# Surrogate-model predictions for known or invented materials

[ML-r2SCAN+rVV10] Ba2ZrS4 (Pbam), (201) surface: E_surf = 0.57 J/m²
[ML-r²SCAN] trigonal Cr31P48 (#162), (0001) surface plane: E_surf = 1.38 J/m²
[ML-GGA-PBEsol] cubic NpZn7 (#225), (311) surface plane: E_surf = 1.20 J/m²
[ML-r²SCAN] ScNi3Al4B16 (P6/mmm), (10-11) surface: E_surf = 1.92 J/m²
[ML-r²SCAN] rhombohedral Pd2CuAl4 (#166), (10-14) surface plane: E_surf = 1.42 J/m²
[ML-r²SCAN] rhombohedral CaSb2PtPb (#167), (01-12) surface plane: E_surf = 0.49 J/m²
[ML-r²SCAN] orthorhombic Ga6Fe18Ni2Rh9W (#36), (010) surface plane: E_surf = 2.00 J/m²
[ML-r²SCAN] rhombohedral Ra4SrTi5O15 (#166), (01-15) surface plane: E_surf = 1.00 J/m²
[ML-r²SCAN] rhombohedral Ca6Si3Sn3Ir4 (#148), (11-20) surface plane: E_surf = 0.99 J/m²
[ML-r²SCAN] tetragonal CdGa4Si2HgP8 (#82), (110) surface plane: E_surf = 0.81 J/m²
[ML-r²SCAN] Ga16Al15BSb32 (I-42m), (110) surface: E_surf = 0.64 J/m²
[ML-r²SCAN] monoclinic NiTaVO6 (#12), (010) surface plane: E_surf = 0.87 J/m²
[ML-r2SCAN+rVV10] tetragonal BaRaMg3Zn3O8 (#129), (001) surface plane: E_surf = 0.86 J/m²
[ML-r²SCAN] triclinic Li2InSe3 (#2), (1-10) surface plane: E_surf = 0.25 J/m²
[ML-r²SCAN] tetragonal Ga2PAs (#115), (110) surface plane: E_surf = 0.80 J/m²
[ML-r²SCAN] tetragonal V4Mo3Tc (#139), (110) surface plane: E_surf = 3.14 J/m²
[ML-r²SCAN] orthorhombic Sr2PdCu6 (#64), (203) surface plane: E_surf = 1.04 J/m²
[ML-r2SCAN+rVV10] hexagonal Tl4GaBr3Cl4 (#173), (10-12) surface plane: E_surf = 0.22 J/m²
[ML-r²SCAN] tetragonal GaB26As27 (#119), (001) surface plane: E_surf = 1.55 J/m²
[ML-r²SCAN] monoclinic CdGaAsO (#14), (110) surface plane: E_surf = 0.48 J/m²
[ML-r²SCAN] hexagonal Sc2Cr3N6 (#193), (11-22) surface plane: E_surf = 1.89 J/m²
[ML-r²SCAN] orthorhombic Y8Rh3Pt2 (#65), (110) surface plane: E_surf = 1.14 J/m²
[ML-r²SCAN] tetragonal CaPu4GaS4 (#87), (100) surface plane: E_surf = 0.81 J/m²
[ML-r²SCAN] ZrSc2N3 (Cmcm), (010) surface: E_surf = 1.39 J/m²
[ML-r2SCAN+rVV10] rhombohedral NaInTe2 (#166), (10-14) surface plane: E_surf = 0.33 J/m²
[ML-r²SCAN] monoclinic RbPb26Se26Cl (#8), (010) surface plane: E_surf = 0.31 J/m²
[ML-r²SCAN] tetragonal Ti2ZnGa (#123), (102) surface plane: E_surf = 1.78 J/m²
[ML-r²SCAN] cubic NaCaZrNbO6 (#216), (110) surface plane: E_surf = 1.20 J/m²
[ML-r2SCAN+rVV10] tetragonal AgSn3Hg2Pd18 (#123), (001) surface plane: E_surf = 1.60 J/m²
[ML-r²SCAN] rhombohedral Ni3CoO4 (#166), (0001) surface plane: E_surf = 1.59 J/m²
[ML-r²SCAN] rhombohedral Ca3P2O8 (#166), (10-14) surface plane: E_surf = 0.77 J/m²
[ML-r²SCAN] tetragonal Ni9InGe2 (#123), (101) surface plane: E_surf = 1.94 J/m²